Machine-learning estimates, not calculations

P-421m BaTe3(100) on Fm-3m SrF2(110) | ML-estimated r²SCAN+rVV10 | work of separation: 0.22 J/m2
Imma BaPbO3(001) on R3m GeTe(11-20) | ML-estimated r²SCAN+rVV10 | work of separation: 1.65 J/m2
Cmc21 tungsten diphosphide (021)/Fm-3m tantalum nitride (100) junction | ML-estimated r²SCAN+rVV10 | work of separation: 2.4 J/m2
Pm-3m VTc(110) on F-43m InP(110) | ML-estimated r²SCAN+rVV10 (remark: this method failed a lab check: work of separation) | work of separation: 2.97 J/m2
Mg(0001) on MoO2(−101) (tugarinovite structure) | ML-estimated r²SCAN+rVV10 (remark: this method has passed no lab check, and failed one on pairs that react) | work of separation: 2.07 J/m2
Pm-3m HoTl(111)/Fm-3m lithium bromide (100) junction | ML-estimated r²SCAN+rVV10 (remark: this method failed a lab check: work of separation) | work of separation: 0.46 J/m2
R-3m Bi2GeTe4(0001)/P63/mmc SrCuAs(11-20) junction | ML-estimated r²SCAN+rVV10 | work of separation: 0.65 J/m2
F-43m TaRuSb(110)/I4/mmm Ca4P2O(001) junction | ML-estimated r²SCAN+rVV10 | work of separation: 1.35 J/m2
Fd-3m ZrW2(111)/P6422 tantalum disilicide (0001) junction | ML-estimated r²SCAN+rVV10 | work of separation: 5.39 J/m2
P6/mmm titanium diboride (10-12)/R-3m CuRhO2(01-12) junction | ML-estimated r²SCAN+rVV10 (remark: this method failed a lab check: work of separation) | work of separation: 3.53 J/m2
P6/mmm yttrium disilicide (10-10)/Pm-3m ZrRh3(100) junction | ML-estimated r²SCAN+rVV10 | work of separation: 5.99 J/m2
Fd-3m SrPd2(111) on Pn-3m SiC2N4(111) | ML-estimated r²SCAN+rVV10 (remark: this method failed a lab check: work of separation) | work of separation: 1.54 J/m2
Fm-3m lithium sulfide (111)/I-42d silver aluminum selenide (101) junction | ML-estimated r²SCAN+rVV10 | work of separation: 0.39 J/m2
Cmce BaB2Se6(001)/Pm-3m scandium fluoride (110) junction | ML-estimated r²SCAN+rVV10 | work of separation: 0.5 J/m2
I-42d AgGaS2(110) on Fm-3m Na2O(111) | ML-estimated r²SCAN+rVV10 | work of separation: 0.35 J/m2
R-3m MgAl2Se4(0001)/F-43m beryllium telluride (111)B junction | ML-estimated r²SCAN+rVV10 | work of separation: 0.23 J/m2
Fm-3m lanthanum(100)/I4/mmm titanium trialuminide (112) junction | ML-estimated r²SCAN+rVV10 | work of separation: 2.15 J/m2
Fm-3m TiC(100) on Pm-3m YAg(110) | ML-estimated r²SCAN+rVV10 | work of separation: 2.37 J/m2
Imma BaAg2(011)/P-3m1 silver subfluoride (10-10) junction | ML-estimated r²SCAN+rVV10 | work of separation: 2.12 J/m2
Pm-3m SmRh(100)/P6422 tantalum disilicide (0001) junction | ML-estimated r²SCAN+rVV10 | work of separation: 4.36 J/m2
P63/mmc BaAgP(0001) on R-3m TlBiTe2(0001) | ML-estimated r²SCAN+rVV10 | work of separation: 1.18 J/m2
Fm-3m terbium arsenide (100)/Pm-3m ZrRh3(111) junction | ML-estimated r²SCAN+rVV10 | work of separation: 2.7 J/m2
MnP-type palladium monosilicide (011)/titanium nitride (001) interface | ML-estimated r²SCAN+rVV10 (remark: this method has passed no lab check, and failed one on pairs that react) | work of separation: 1.65 J/m2
Fm-3m Ir(100) on I4/mmm Ca4Sb2O(001) | ML-estimated r²SCAN+rVV10 (remark: this method failed a lab check: work of separation) | work of separation: 2.13 J/m2
F-43m BAs(110) on Pnma SrHfO3(001) | ML-estimated r²SCAN+rVV10 | work of separation: 1.94 J/m2
Pm-3m AuZn(110)/R-3m KErTe2(10-14) junction | ML-estimated r²SCAN+rVV10 (remark: this method failed a lab check: work of separation) | work of separation: 0.92 J/m2
Pm-3m Pd3Sn(110)/Pm-3m barium stannate (110) junction | ML-estimated r²SCAN+rVV10 (remark: this method failed a lab check: work of separation) | work of separation: 1.55 J/m2
Fm-3m zirconium nitride (100)/Fm-3m scandium nitride (100) junction | ML-estimated r²SCAN+rVV10 (remark: this method failed a lab check: work of separation) | work of separation: 3.57 J/m2
P4/nmm HfSiS(001)/I4/mcm Ta5Ge3(110) junction | ML-estimated r²SCAN+rVV10 | work of separation: 1.98 J/m2
I41/amd tin(110)/Pm-3m thallium bromide (110) junction | ML-estimated r²SCAN+rVV10 (remark: this method failed a lab check: work of separation) | work of separation: 0.42 J/m2
V-terminated A15-type trivanadium silicide (001)/cobalt aluminide (110) interface | ML-estimated r²SCAN+rVV10 (remark: this method has passed no lab check, and failed one on pairs that react) | work of separation: 3.75 J/m2
P63/mmc Hf(10-10) on P63/mmc Ti(10-10) | ML-estimated r²SCAN+rVV10 | work of separation: 3.93 J/m2